Estimates for ideal, clean interfaces

| Formula | Method | Remark | Result |
|---|---|---|---|
| Ba2NF(01-12) deposited on BaTiSi3O9(0001) | ML-predicted r2SCAN+rVV10 | - | work of separation (WoS) 0.86 J/m^2 |
| In(001) deposited on BaTe2(112) | ML-predicted r2SCAN+rVV10 | this method failed a lab check: work of separation | work of separation (WoS) 0.75 J/m^2 |
| Pd(111) deposited on MoSi2(101) | ML-predicted r2SCAN+rVV10 | - | work of separation (WoS) 4.41 J/m^2 |
| P63/mmc InSe(0001) on P-3m1 SrMg2N2(0001) | ML-predicted r2SCAN+rVV10 | - | work of separation (WoS) 0.41 J/m^2 |
| ZrSiS(001) deposited on monoclinic BiVO4(010) | ML-predicted r2SCAN+rVV10 | this method failed a lab check: work of separation | work of separation (WoS) 1.11 J/m^2 |
| AgLaOS(102) deposited on GaSb(100) | ML-predicted r2SCAN+rVV10 | - | work of separation (WoS) 0.8 J/m^2 |
| Pm-3m TiTc(110) on I4/mmm Pr2O2Te(103) | ML-predicted r2SCAN+rVV10 | this method failed a lab check: work of separation | work of separation (WoS) 1.95 J/m^2 |
| ScPt(110) deposited on CsF(100) | ML-predicted r2SCAN+rVV10 | this method failed a lab check: work of separation | work of separation (WoS) 0.71 J/m^2 |
| hexagonal GaN(10-10) deposited on RbLaO2(10-14) | ML-predicted r2SCAN+rVV10 | - | work of separation (WoS) 0.96 J/m^2 |
| C2/m Sr2Ru3O10(10-1) on P-6m2 MoC(10-10) | ML-predicted r2SCAN+rVV10 | - | work of separation (WoS) 2.64 J/m^2 |
| AlB2(10-11) deposited on LaGa2(10-12) | ML-predicted r2SCAN+rVV10 | - | work of separation (WoS) 1.84 J/m^2 |
| YGa2(0001) deposited on Ti3Al(10-10) | ML-predicted r2SCAN+rVV10 | - | work of separation (WoS) 3.14 J/m^2 |
| Pm-3m TiRu(111) on P63/mmc Hf3Al3C5(0001) | ML-predicted r2SCAN+rVV10 | - | work of separation (WoS) 3.67 J/m^2 |
| YbSi2(11-20) deposited on Hf3Te2(001) | ML-predicted r2SCAN+rVV10 | - | work of separation (WoS) 0.57 J/m^2 |
| AgMg(110)–rock salt-type TiN(110) interface | ML-predicted r2SCAN+rVV10 | this method has passed no lab check, and failed one on pairs that react | interfacial cleavage energy 2.18 J/m^2 |
| Fm-3m Co(110) on P6/mmm ScB2(10-11) | ML-predicted r2SCAN+rVV10 | - | work of separation (WoS) 3.31 J/m^2 |
| Pd(001)–TaN(110) (rock salt type) interface | ML-predicted r2SCAN+rVV10 | this method has passed no lab check, and failed one on pairs that react | interfacial cleavage energy 4.06 J/m^2 |
| YbPd(110) deposited on BaMg2Sb2(0001) | ML-predicted r2SCAN+rVV10 | this method failed a lab check: work of separation | work of separation (WoS) 1.28 J/m^2 |
| V3Sn(100) deposited on AlF3(01-12) | ML-predicted r2SCAN+rVV10 | this method failed a lab check: work of separation | work of separation (WoS) 1.13 J/m^2 |
| V(110)–B-terminated aluminium diboride-type MgB2(10−14) interface | ML-predicted r2SCAN+rVV10 | this method has passed no lab check, and failed one on pairs that react | interfacial cleavage energy 3.51 J/m^2 |
| ZrRh3(110) deposited on Dy2O3(110) | ML-predicted r2SCAN+rVV10 | this method failed a lab check: work of separation | work of separation (WoS) 2.41 J/m^2 |
| Fddd TiSi2(001) on P63/mcm Sc5Si3(0001) | ML-predicted r2SCAN+rVV10 | - | work of separation (WoS) 2.66 J/m^2 |
| ScTe(10-10) deposited on Li2S(111) | ML-predicted r2SCAN+rVV10 | this method failed a lab check: work of separation | work of separation (WoS) 0.18 J/m^2 |
| I4/mmm Gd2BiO2(001) on Fm-3m NbN(100) | ML-predicted r2SCAN+rVV10 | - | work of separation (WoS) 2.05 J/m^2 |